Estimates, from a fitted model

# ML-estimated lowest direct gap [eV]; ML-estimated volume per atom [Å³]; ML-estimated bulk modulus B [gigapascals]; ML-estimated static relative permittivity; ML-estimated heat of formation [eV atom⁻¹]
FeSe₃ = 0.80, 20.2, 49, 16.4, -0.30
CdH₂ = 4.01, 12.43, 28, 13.5, 0.17
Ge₂TeS = 1.04, 24.0, 39, 22.5, -0.24
Co₀.₅Cu₀.₅BiW₂O₈ = 1.99, 12.74, 100, 35.3, -1.83
Zr₂Al₁₂Zn₃As₁₂Se₇ = 1.77, 22.7, 57, 13.0, -0.81
Ge0.2Pd0.8O (Pnma) = 1.06, 12.12, 150, 11.1, -0.90
La₁.₁₇Bi₀.₈₃S₃ = 1.61, 24.5, 60, 42.0, -1.58
LaC6N9 = 5.01, 14.45, 36, 6.4, 0.01
Cs₂AgBiBr₀.₆₄I₅.₃₆ = 1.98, 42.5, 19, 12.9, -1.00
La₁.₁₈Bi₀.₈₂S₃ = 1.63, 24.4, 60, 41.6, -1.59
ZrPCl (R-3m) = 1.95, 23.0, 33, 17.8, -1.70
monoclinic Ta₀.₅Hf₀.₅N₀.₄₅O₁.₅₅ (P2₁/c) = 2.87, 11.46, 230, 25.1, -2.97
Ni₂TiO₄ (nickel orthotitanate) = 3.34, 10.27, 180, 11.2, -2.13
Ga₄F₃ = 2.43, 16.23, 44, 21.0, -1.59
K₂PdS₂ = 2.65, 24.1, 39, 8.9, -1.07
Te0.93Sn0.07 = 0.41, 33.4, 26, 60, -0.04
Ca₂TaH₃ICl₅ = 3.04, 21.4, 25, 6.7, -1.50
triclinic FeSn₄P₄ (P1) = 0.65, 20.9, 67, 30.4, -0.21
Bi2Os2PdO8 = 0.36, 13.00, 120, 24.4, -1.17
AgIn0.95Zr0.05O2 = 2.97, 14.52, 130, 10.3, -1.31
YBaCuSe3 = 2.16, 25.6, 49, 13.5, -1.80
O₅Sb₂Sr₃Tb₂ = 1.60, 20.5, 67, 18.9, -2.78
Sn₀.₂Si₀.₈Se₂ = 2.51, 28.1, 18, 8.2, -0.52
Li₂TeC₂ = 2.81, 16.45, 31, 10.8, -0.23